cubic YSe(100) deposited on orthorhombic CaBr2(010) by ML-r2SCAN+rVV10 => shortest interatomic distance across the interface 2.92 angstrom
trigonal Sm2O2S(0001) deposited on orthorhombic Zn2SnO4(001) [spinel (100)] by ML-r2SCAN+rVV10 => shortest interatomic distance across the interface 1.97 angstrom
Pm-3m NiAl(110) on I4/m Ba2CaWO6(001) by ML-r2SCAN+rVV10 => shortest interatomic distance across the interface 1.84 angstrom
P-3m1 Ge2Sb2Te5(0001) on Fm-3m Mg2Si(111) by ML-r2SCAN+rVV10 => shortest interatomic distance across the interface 2.95 angstrom
Fm-3m NaI(100) on Pnma Ru2Si(001) by ML-r2SCAN+rVV10 => shortest interatomic distance across the interface 2.82 angstrom
CsCl-type HoHg(110) deposited on hexagonal BN(0001) by ML-r2SCAN+rVV10 => shortest interatomic distance across the interface 3.26 angstrom
cubic ThN(100) deposited on hexagonal MoTe2(0001) by ML-r2SCAN+rVV10 => shortest interatomic distance across the interface 3.26 angstrom
Pnna GeAsSe(001) on Fm-3m MgO(100) by ML-r2SCAN+rVV10 => shortest interatomic distance across the interface 3.09 angstrom
I4/mmm In(101) on Pa-3 PdAs2(111), fit 2 by ML-r2SCAN+rVV10 => shortest interatomic distance across the interface 2.66 angstrom
cubic NaCl(110) deposited on hexagonal LaZn5(0001) by ML-r2SCAN+rVV10 => shortest interatomic distance across the interface 2.63 angstrom
cubic BaNbO3(100) deposited on tetragonal CuInSe2(110), lattice match 2 by ML-r2SCAN+rVV10 => shortest interatomic distance across the interface 2.49 angstrom
tetragonal Cu2CdSiTe4(110) deposited on tetragonal Sm2O2Te(103) by ML-r2SCAN+rVV10 => shortest interatomic distance across the interface 1.91 angstrom
bcc Na(110) deposited on paraelectric BaAl2O4(0001) by ML-r2SCAN+rVV10 => shortest interatomic distance across the interface 2.34 angstrom
P6/mmm ScB2(10-11) on I-42m NiSi3P4(100) by ML-r2SCAN+rVV10 => shortest interatomic distance across the interface 1.93 angstrom
rhombohedral KYS2(0001) deposited on rhombohedral NaTlO2(10-14) by ML-r2SCAN+rVV10 => shortest interatomic distance across the interface 2.70 angstrom
bcc Ta(110) deposited on hexagonal AlN(0001)A by ML-r2SCAN+rVV10 => shortest interatomic distance across the interface 2.07 angstrom
cubic BaS(100) deposited on orthorhombic ScSi(010), lattice match 3 by ML-r2SCAN+rVV10 => shortest interatomic distance across the interface 2.69 angstrom
P-31c Ti3O(0001) on I4/mmm NbPd3(001) by ML-r2SCAN+rVV10 => shortest interatomic distance across the interface 2.55 angstrom
Fm-3m Pt(100) on P-43m Cu3TaTe4(110) by ML-r2SCAN+rVV10 => shortest interatomic distance across the interface 2.49 angstrom
α-Pt2Si(100) deposited on cubic CdTe(111)A, lattice match 2 by ML-r2SCAN+rVV10 => shortest interatomic distance across the interface 2.65 angstrom
trigonal ZrS2(0001) deposited on cubic GaSb(110), lattice match 3 by ML-r2SCAN+rVV10 => shortest interatomic distance across the interface 3.28 angstrom
P63/m Ba4Ta2O9(10-10) on F-43m InP(110) by ML-r2SCAN+rVV10 => shortest interatomic distance across the interface 2.17 angstrom
R-3m RbTbS2(0001) on Pm-3m BaSnO3(100) by ML-r2SCAN+rVV10 => shortest interatomic distance across the interface 2.98 angstrom
Cmcm CaAg(001) on I-43d Bi4Si3O12(110) by ML-r2SCAN+rVV10 => shortest interatomic distance across the interface 2.14 angstrom
orthorhombic Hf3AlN(021) deposited on c-BN(110) by ML-r2SCAN+rVV10 => shortest interatomic distance across the interface 2.02 angstrom
hexagonal Ho(10-10) deposited on hexagonal WSe2(0001) by ML-r2SCAN+rVV10 => shortest interatomic distance across the interface 2.80 angstrom
orthorhombic NiSi(001) deposited on defect chalcopyrite ZnIn2Te4(100) by ML-r2SCAN+rVV10 => shortest interatomic distance across the interface 2.42 angstrom
hexagonal Mg(0001) deposited on tetragonal ZnP2(001) by ML-r2SCAN+rVV10 => shortest interatomic distance across the interface 2.57 angstrom
cubic HfN(100) deposited on cubic Rb2SnCl6(100) by ML-r2SCAN+rVV10 => shortest interatomic distance across the interface 2.58 angstrom
cubic ZrRh3(111) deposited on rock-salt HoS(100) by ML-r2SCAN+rVV10 => shortest interatomic distance across the interface 2.50 angstrom
trigonal ZrTe2(0001) deposited on cubic InAs(111)A by ML-r2SCAN+rVV10 => shortest interatomic distance across the interface 3.19 angstrom
Fm-3m AgCl(111) on R3m MoS2(0001) by ML-r2SCAN+rVV10 => shortest interatomic distance across the interface 2.63 angstrom